# Properties predicted by machine learning for possibly hypothetical materials (not first-principles results)

Q: What does ML-r2SCAN+U give for Fe(SeS₄)F [C2/c]?
A: The logarithmic volume derivative of the magnetic moment is 0.09.

Task: estimate the ML-r²SCAN result for Ti₅VGa₂ [P4̄m2].
Answer: logarithmic volume derivative of the magnetic moment 2.21

Task: estimate the ML-r2SCAN+rVV10 result for CuGa2Cl8 [P21/c].
Answer: logarithmic volume derivative of the magnetic moment 0.05

Q: What does ML-r²SCAN give for TmCuSc₅O₁₀ [Ibam] (remark: 4f moments left out)?
A: The logarithmic volume derivative of the magnetic moment is 0.02.

Task: estimate the ML-r²SCAN result for Hf₂Ta₄MnAlGa₄ [C222].
Answer: logarithmic volume derivative of the magnetic moment 1.65

Task: estimate the ML-r2SCAN+U result for KFe₃(SeO₃)₂F₆ [P3̄m1].
Answer: logarithmic volume derivative of the magnetic moment -0.01

Task: estimate the ML-r²SCAN result for YCo₅P₃ [Pnma].
Answer: logarithmic volume derivative of the magnetic moment 2.13

Q: What does ML-r2SCAN+U give for Cu₅Ta₃O₁₀ [C2/m]?
A: The logarithmic volume derivative of the magnetic moment is 0.10.

Task: estimate the ML-r²SCAN result for EuPtGa [Pnma].
Answer: logarithmic volume derivative of the magnetic moment 0.04

Task: estimate the ML-r²SCAN result for Ce₄RbS [P2/m].
Answer: logarithmic volume derivative of the magnetic moment 1.16

Q: What does ML-r²SCAN give for Zn₂In₂FeSnAu₃ [P4/mmm]?
A: The logarithmic volume derivative of the magnetic moment is 0.65.

Q: What does ML-r²SCAN give for YMn₂B₂ [I4/mmm]?
A: The logarithmic volume derivative of the magnetic moment is 1.44.

Task: estimate the ML-r2SCAN+U result for Na₅Mn₃In₃F₂₃ [P2/c].
Answer: logarithmic volume derivative of the magnetic moment 0.06

Q: What does ML-r²SCAN give for Ca₂GaIr₃ [P1]?
A: The logarithmic volume derivative of the magnetic moment is 3.94.

Q: What does ML-r²SCAN give for MnPt₆Ge [P4/mmm]?
A: The logarithmic volume derivative of the magnetic moment is 0.37.